| compound | space group | system | functional | remark | result |
|---|---|---|---|---|---|
| Pd(001) on TiN(001) (rock salt structure) | - | - | ML-r2SCAN+rVV10 | this method failed a lab check | W_sep 2.82 J m-2 |
| Ta2O(SiO4)2 | No. 62 | - | ML-r2SCAN+U | - | E_f -3.10 eV per atom |
| NbRhO2 | P21/c | - | ML-r2SCAN+rVV10 | - | E_f -1.92 eV per atom |
| TiTaSnC | No. 187 | - | ML-DFT-r2SCAN | - | shear modulus 88 GPa |
| bcc tungsten | - | Al as a dilute alloying solute | ML-DFT-r2SCAN | - | enthalpy of solution from the pure element 0.02 eV |
| BaPa2S6 | P-31m | (0001) surface | ML-r2SCAN+rVV10 | - | γ_surf 0.43 J m-2 |
| La4Bi2Se9 | No. 62 | - | ML-r2SCAN and r2SCAN+rVV10 | - | electronic contribution to the dielectric constant 10.9 |
| Li4HgTeO6 | No. 5 | - | ML-DFT-r2SCAN | - | static dielectric constant 18.2 |
| interface between Nb5Te4 and SiGe (100) | - | - | ML-r2SCAN with HSE06 band edges | this method failed a lab check | electron Schottky barrier 0.65 eV |
| Y in Cu at 750 K | - | - | ML-DFT-r2SCAN | - | Gibbs free energy of grain boundary segregation -1.42 eV |
| Bi2O2(TeO3) | P1 | - | ML-DFT-HSE06 | - | predicted bandgap energy 3.17 eV |
| WNi3Zn2 | No. 54 | - | ML-PBEsol with spin–orbit coupling | - | bulk resistivity at room temperature 15.4 uOhm cm |
| CuPd (110) in contact with Re-terminated rhenium diboride-type ReB2 (0001) | - | - | ML-r2SCAN+rVV10 | this method failed a lab check | W_sep 4.42 J m-2 |
| K2ReOCl5 (potassium oxopentachlororhenate(V)) | No. 62 | - | ML-r2SCAN+rVV10 | - | m_h* 7.8 m0 |
| RuB2 (110)/KClO2 (10-11) (R-3m) interface | - | - | ML-r2SCAN+rVV10 with HSE06 band edges | this method failed a lab check | electron Schottky barrier 2.62 eV |
| Sn15VTe16 | Im-3m | (100) surface | ML-DFT-r2SCAN | - | γ_surf 0.21 J m-2 |
| LiPrO2 | Pnma | - | ML-DFT-r2SCAN | - | effective mass of electrons 1.10 m0 |
| Y (0001) in contact with Sn-terminated 211 MAX-type Zr2SnC (0001) | - | - | ML-r2SCAN+rVV10 | this method failed a lab check | W_sep 2.92 J m-2 |
| Sr4Ca6AsP | No. 25 | - | ML-DFT-r2SCAN | - | shear modulus 10.9 GPa |
| Mg3Rh2 | P4/mbm | - | ML-DFT-r2SCAN | - | bulk modulus K 94 GPa |
| Y2ZrGe4Si8O4 | No. 166 | (0001) facet | ML-DFT-r2SCAN | - | γ_surf 1.07 J m-2 |
| Sr2BeH6 | No. 164 | (01-11) facet, from the bulk band edges | ML-DFT-r2SCAN | - | valence band maximum below the vacuum level 5.17 eV |
| Ti3Zr2N4 | C2/m | neutral N vacancy, N-rich | ML-DFT-r2SCAN | - | E_form 3.63 eV |
| S8H5F3N2O | No. 8 | - | ML-r2SCAN+rVV10 | - | effective mass of electrons 3.3 m0 |
| CdPbAl4O8 | No. 4 | (100) facet | ML-DFT-r2SCAN | - | valence band maximum below the vacuum level 6.01 eV |
| Ca3Pb4S7 | No. 146 | neutral S vacancy defect, S-rich regime | ML-DFT-r2SCAN | - | E_form 3.18 eV |
| NiMnSb (110)/BaTe (100) interface | - | - | ML-r2SCAN+rVV10 with HSE06 band edges | this method failed a lab check | electron Schottky barrier 0.63 eV |
| Ge4Te3Se4 | P-3 | - | ML-r2SCAN+rVV10 | - | isotope-pure κ_ph at room temperature, averaged over directions (BTE, r2SCAN) 0.88 W m-1 K-1 |
| Li2OsBr2Cl4 | No. 69 | - | ML-r2SCAN+rVV10 | - | effective mass of electrons 5.9 m0 |
| MgTa on amorphous Al2O3 | - | - | ML-DFT-r2SCAN | a learned potential made the glass; this method failed a lab check | effective gate work function φ_m,eff 3.40 eV |
| Ca3MgCdO5 | No. 8 | - | ML-r2SCANh | without LO-TO splitting | highest phonon wavenumber at q = 0 (without LO–TO splitting) 532 cm-1 |
| ZnNi2SiSe4 | No. 23 | Ni vacancy defect | ML-DFT-HSE06 | further charges may be stable | (0/−) thermodynamic transition level above the valence band edge 0.32 eV |